Formula  Functional  Density [g/cm³]
amorphous Sb15As6Se66Te13  an ML model of a learned potential  4.86
amorphous As28Sb7Te44Se21  an ML model of a learned potential  5.21
amorphous Sb21Ge20S11Te48  an ML model of a learned potential  5.45
amorphous gallium-germanium-antimony-sulfur (15 at.% Ga, 18 at.% Ge, 29 at.% Sb and 38 at.% S)  an ML model of a learned potential  4.49
amorphous Si26.2Al6.5La5.8O43.1N18.5  an ML model of a learned potential  3.35
amorphous gallium-tellurium-selenium-sulfur (20 at.% Ga, 39 at.% Te, 25 at.% Se and 16 at.% S)  an ML model of a learned potential  4.83
amorphous Al67Y16Ga12Ti5 oxide  an ML model of a learned potential  3.57
amorphous germanium-tellurium-selenium (41 at.% Ge, 14 at.% Te and 45 at.% Se)  an ML model of a learned potential  4.64
amorphous Sr48Sc40Sb12 oxide  an ML model of a learned potential  4.16
amorphous silicon-selenium (36 at.% Si and 64 at.% Se)  an ML model of a learned potential  3.00
amorphous Al18.6Si18.6O58.4N4.4  an ML model of a learned potential  2.57
amorphous Al46Si35La19 oxynitride with 39% N  an ML model of a learned potential  3.79
amorphous germanium-arsenic-selenium (28 at.% Ge, 7 at.% As and 65 at.% Se)  an ML model of a learned potential  3.99
amorphous Mg23Si16Ti2O59  an ML model of a learned potential  2.75
amorphous Sb oxynitride with 11% N  an ML model of a learned potential  4.92
amorphous Al84Y7Sc5Si4 oxide  an ML model of a learned potential  3.15
amorphous gallium-antimony-selenium (8 at.% Ga, 18 at.% Sb and 74 at.% Se)  an ML model of a learned potential  4.83
amorphous gallium-germanium-silicon-selenium (7 at.% Ga, 28 at.% Ge, 4 at.% Si and 61 at.% Se)  an ML model of a learned potential  4.28
amorphous La45Si44Al11 oxynitride with 40% N  an ML model of a learned potential  4.74
amorphous germanium-arsenic-antimony-tellurium-selenium (8 at.% Ge, 16 at.% As, 28 at.% Sb, 21 at.% Te and 27 at.% Se)  an ML model of a learned potential  5.29
amorphous Mg22.5Si13.3Al4.6Ti1.2O58.4  an ML model of a learned potential  2.76
amorphous Ge34Si15Te51  an ML model of a learned potential  4.88
amorphous germanium-antimony-sulfur (16 at.% Ge, 10 at.% Sb and 74 at.% S)  an ML model of a learned potential  2.72
amorphous Sb13Te87  an ML model of a learned potential  6.04